Approximate values: calculated results with some random noise added.

Property: (0 0 1) in-plane migration barrier; system: Zr migration by the interstitial mechanism in ZnO (P63mc, wurtzite, charge +4) (remark: In r2SCAN another form that isn't compact lies up to 0.4 eV below the one that the barrier counts from); approximate HSE value: about 1.46 eV.
This section concerns Au_i migration in cubic boron nitride (F-43m, no. 216, zinc-blende, -1 charge state), whose migration barrier in all three dimensions in approximate HSE is about 5.40 eV.
The approximate r²SCAN result for the migration barrier in all three dimensions of In_i migration in zinc selenide (+1 charge state) is about 0.18 eV.
The migration energy along [0 0 1] obtained with approximate HSE for Fe_i migration in tetragonal hafnium silicate (I41/amd, no. 141, zircon-type, +3 charge state, unpaired electrons: 5) is 0.36 eV.
With exchange and correlation described by approximate HSE, the migration barrier in all three dimensions for vacancy-assisted diffusion of substitutional sulfur on oxygen sites in cubic indium oxide (Ia-3, no. 206, bixbyite, +2 charge state) is about 2.22 eV.
